These calculated values have been blurred a little, so none is exact.

The approximate r²SCAN value of the 3D migration barrier for interstitial Pd diffusion in 3C-silicon carbide (1+ charge state, unpaired electrons: 1) is 1.73 eV.
With approximate HSE06, the (0 0 1) in-plane migration barrier for interstitial Al diffusion in hexagonal lanthanum oxide (1+ charge state) (remark: The lowest form's or the saddle's largest moves, in the smaller cell and then in HSE06, add up to over 0.8 Å, so HSE06's value is less sure) is about 1.0 eV.
In the approximate r²SCAN description of interstitial He diffusion in fluorite-type nickel disilicide, the 3D migration barrier is 3.67 eV.
In the approximate HSE06 description of Ga migration by the interstitial mechanism in TiO2 (I41/amd, anatase, charge +3), the 3D migration barrier is about 0.5 eV.
For the 3D migration barrier of K migration by the interstitial mechanism in CdTe (F-43m, zinc-blende, charge +1), approximate HSE06 yields 0.7 eV.
Here the 3D migration barrier for interstitial O diffusion in fcc nickel is given by approximate r²SCAN as 0.80 eV.
This section concerns W migration by the interstitial mechanism in In2O3 (Ia-3, bixbyite, charge +4) (remark: In r2SCAN a form with the displaced host atom further from the guest, or the host further rearranged, lies up to 1.2 eV below the lowest compact form; If the spin changes on the way, to 2 unpaired electrons, the barrier in r2SCAN could be as low as 1.58 eV; If the spin changes on the way, to 2 unpaired electrons, the barrier in HSE06 could be as low as 1.50 eV), whose 3D migration barrier in approximate HSE06 is about 2.35 eV.
With the approximate HSE06 functional, the migration barrier height along [0 0 1] for vacancy-mediated Al diffusion on the Hf sublattice in polar orthorhombic hafnium oxide (5- charge state) (remark: The guest and the vacancy have formal charges of one sign, so they may repel, and be kept together only by the definition) works out to 1.93 eV.
Density functional theory with approximate r²SCAN puts the migration barrier height along [0 0 1] for As migration by the interstitial mechanism in TiO2 (P42/mnm, rutile, charge +5) (remark: The test that the top is a first-order saddle didn't settle) at 0.82 eV.
As for N migration by the interstitial mechanism in AlAs (F-43m, zinc-blende, charge 0, unpaired electrons: 1), the 3D migration barrier with approximate r²SCAN comes out at 1.95 eV.
For interstitial vanadium diffusion in diamond-cubic silicon (2+ charge state, unpaired electrons: 3), approximate r²SCAN gives the 3D migration barrier as 1.5 eV.
Approximate r²SCAN | interstitial Ti diffusion in ordered ferroelectric Hf0.5Zr0.5O2 (2+ charge state, unpaired electrons: 2) (remark: r2SCAN's barrier changed by +0.37 eV from the smaller supercell to the larger, so it may not be converged in the cell's size; If the spin changes on the way, to 0 unpaired electrons, the barrier in r2SCAN could be as low as 2.49 eV; If the spin changes on the way, to 0 unpaired electrons, the barrier in HSE06 could be as low as 2.69 eV) | migration barrier height along [1 0 0] | about 3.0 eV
